Values estimated by a neural network for possibly hypothetical materials (not first-principles results).

- As3Ge2SSc6 (C2/m): ML-r²SCAN interband part of Im ε(ω) at a photon energy of 5 eV 8.18
- lanthanum tantalum rhodium antimonide LaTaRh2Sb2 (Pmn21), Pt atom occupying a Ta lattice site (Pt_Ta), in the growth that favours it most: ML-r2SCAN with HSE06 band edges (remark: further charges may be stable) defect formation energy ΔHD,q (q = 0, EF = EV) 1.86 eV
- ZnMnPdS4 (Imma): ML-r²SCAN stiffness coefficient c44 39.2 GPa
- Mg3PdAg2In3 (P-62m): ML-r²SCAN ρ 6.95 g/cc
- V-Fe-Pt compound VFe3Pt12 (P4/mmm): ML-r²SCAN abs. cross section per particle volume (small sphere in water, 700–1350 nm) 2.62 μm²/μm³
- lithium tin telluride Li3SnTe4 (C2): ML-r2SCAN+rVV10 absorptive part ε2 of the complex permittivity for 633 nm light 2.6
- Zn2SnSiP4 (P4/mmm), Li on Zn's site: ML-HSE06 (remark: further charges may be stable) Ec − ε(0/-) 1.38 eV
- CuO3S (Pnma): ML-r²SCAN magnetic transition temperature (MFA) 102 K
- BaSrPdAl (R3m): ML-r2SCAN+rVV10 atomisation energy per atom including spin-orbit effects 3.59 eV/atom
- RbPO3 (P21/c): ML-r²SCAN highest lattice vibrational frequency 1302 cm^-1
- I4/mcm Fe2B(001) on Pm-3n V3Sb(100): ML-r2SCAN+rVV10 work function of the film minus that of the substrate 1.71 eV
- K-Mg-In compound KMg5In2 (R-3m): ML-r²SCAN net magnetic moment μ 0.000 μB per atom